According to ML-r2SCAN + spin-orbit coupling, Al₈H₁₂N₁₂ (space group P2₁/c) has a r²SCAN bandgap including SOC of 4.2 eV.